Surrogate-model predictions

We ran surrogate r²SCAN+rVV10 on a film of W5Si3-type V5Si3(100) on body-centered cubic Nb(100) and found that its work of separation is 5.44 J/m2.

We ran surrogate r²SCAN+rVV10 on P-3m1 Sc2C(01-11) on Fm-3m Ni(100) and found that its work of separation is 3.59 J/m2.

When a film of cubic ThN(100) on orthorhombic SrHfO3(010) is calculated with surrogate r²SCAN+rVV10 (remark: this method failed a lab check: work of separation), the work of separation is 1.62 J/m2.

We ran surrogate r²SCAN+rVV10 on a film of marcasite-type NiSb2(010) on body-centered cubic Ta(110) and found that its work of separation is 2.62 J/m2.

We ran surrogate r²SCAN+rVV10 on a film of tetragonal Ca4As2O(101) on rhombohedral KNdTe2(10-11) and found that its work of separation is 0.96 J/m2.

When P-421m BaS3(001) on P-1 Ca2V2O7(100) is calculated with surrogate r²SCAN+rVV10, the work of separation is 0.69 J/m2.

We ran surrogate r²SCAN+rVV10 on a film of hexagonal Dy(10-11) on orthorhombic ZnGeN2(100) (remark: this method failed a lab check: work of separation) and found that its work of separation is 3.22 J/m2.

We ran surrogate r²SCAN+rVV10 on Ba(110)/Al2SiO5(001) (remark: this method failed a lab check: a work of adhesion's change between two substrates) and found that its work of separation is 1.43 J/m2.

We ran surrogate r²SCAN+rVV10 on a film of rhombohedral La4Ti3O12(10-14) on rhombohedral CdCN2(01-12) and found that its work of separation is 0.71 J/m2.

When a film of face-centered cubic Pd(111) on rhombohedral ZnPdF6(01-12) is calculated with surrogate r²SCAN+rVV10 (remark: this method failed a lab check: work of separation), the work of separation is 1.2 J/m2.

We ran surrogate r²SCAN+rVV10 on Pm-3m BaMoO3(100) on P-421m BaS3(100) (remark: this method failed a lab check: work of separation) and found that its work of separation is 1.23 J/m2.

We ran surrogate r²SCAN+rVV10 on a film of cubic YB12(111) on cubic ZrB12(111) and found that its work of separation is 5.63 J/m2.

We ran surrogate r²SCAN+rVV10 on a film of trigonal HfS2(0001) on rhombohedral KLaO2(0001) and found that its work of separation is 0.38 J/m2.

We ran surrogate r²SCAN+rVV10 on a film of B1 HoS(100) on tetragonal Ir3Si(110) and found that its work of separation is 3.04 J/m2.

When a film of hexagonal PdTe(10-10) on hexagonal Hf3Al3C5(0001) is calculated with surrogate r²SCAN+rVV10, the work of separation is 2.14 J/m2.

We ran surrogate r²SCAN+rVV10 on a film of hexagonal InN(11-20) on hexagonal YCuO2(11-20) and found that its work of separation is 1.5 J/m2.

When a film of tetragonal Sn(100) on α-Ga(111) is calculated with surrogate r²SCAN+rVV10, the work of separation is 1.2 J/m2.

We ran surrogate r²SCAN+rVV10 on Be(0001)/polar orthorhombic hafnia-structured ZrO2(100) (remark: this method failed a lab check: a work of adhesion's change between two substrates) and found that its work of separation is 1.4 J/m2.

When Sn(100)/PbWO4(001) is calculated with surrogate r²SCAN+rVV10 (remark: this method failed a lab check: a work of adhesion's change between two substrates), the work of separation is 0.39 J/m2.

We ran surrogate r²SCAN+rVV10 on R-3m RbDyO2(10-14) on R-3m RbHoO2(10-14) and found that its work of separation is 1.55 J/m2.

When a film of body-centered cubic Ta(110) on trigonal Ta2C(0001) is calculated with surrogate r²SCAN+rVV10, the work of separation is 5.81 J/m2.

When a film of CaCu5-type ThIr5(0001) on 4H-CdBr2(0001) is calculated with surrogate r²SCAN+rVV10 (remark: this method failed a lab check: work of separation), the work of separation is 0.6 J/m2.

We ran surrogate r²SCAN+rVV10 on Li(110)/CaO(110) (remark: this method failed a lab check: a work of adhesion's change between two substrates) and found that its work of separation is 1.47 J/m2.

When Fm-3m Al(110) on I4/mmm SrGa4(112) is calculated with surrogate r²SCAN+rVV10, the work of separation is 1.33 J/m2.